Rough figures, taken from calculations and perturbed at random

approximate hybrid DFT (HSE06) gives the vacancy-W pair (VHf–WHf) in Hf1 O4 Zr1 [Pc] (compositionally ordered alloy) (remark: some electrons of W_Hf–v_Hf(-7) may be the host's own; W_Hf–v_Hf(-7) may not be converged; W_Hf–v_Hf can rearrange into a lower defect; some electrons of W_Hf(-3) may be the host's own; v_Hf can rearrange into a lower defect; a level of W_Hf–v_Hf may be missing) a binding energy (positive if they attract) (W_Hf(-3) + v_Hf(-4) → W_Hf–v_Hf(-7)) of -0.85 eV.